Machine-learning estimates for materials that may not exist (not first-principles results).

Al0.8125In0.1875As–In0.4375Al0.0625Ga0.5P heterointerface, coherently strained to (001)-oriented GaAs by ML-HSE06+SOC (remark: this method failed a lab check) -> valence band step from In0.4375Al0.0625Ga0.5P to In0.1875Al0.8125As 0.15 eV
In0.1875Ga0.8125P0.5Sb0.5–In0.1875Al0.375Ga0.4375As0.75Sb0.25 heterointerface, coherently strained to (001)-oriented In0.125Ga0.875As by ML-HSE06+SOC (remark: this method failed a lab check) -> valence band step from In0.1875Al0.375Ga0.4375As0.75Sb0.25 to In0.1875Ga0.8125P0.5Sb0.5 0.20 eV